# Output of a DFT surrogate for materials that may not exist (not calculations)

ML-HSE06+SOC predicts that the junction between Al0.625Ga0.375As0.0625Sb0.9375 and Al0.3125In0.6875As, pseudomorphic on ZnSe0.1875Te0.8125(001) (remark: this method failed a lab check) has a valence band offset E_v(Al0.625Ga0.375As0.0625Sb0.9375) − E_v(In0.6875Al0.3125As) of 0.6 eV.